Estimates for ideal, clean interfaces

interface between Zn(0001) and BaO(001)
functional: surrogate r2SCAN+rVV10
remark: this method failed a lab check: a work of adhesion's change between two substrates
work of separation: 0.82 J/m²

Sb2AsS2(20-1) (C2/m) on SiGe(110) (F-43m)
functional: surrogate r2SCAN+rVV10
work of separation: 0.87 J/m²

In(110) (I4/mmm) on FeRh(100) (Pm-3m)
functional: surrogate r2SCAN+rVV10
work of separation: 2.78 J/m²

ZrB12(110) (Fm-3m) on Ga2O3(01-12) (R-3c)
functional: surrogate r2SCAN+rVV10
remark: this method failed a lab check: work of separation
work of separation: 2.64 J/m²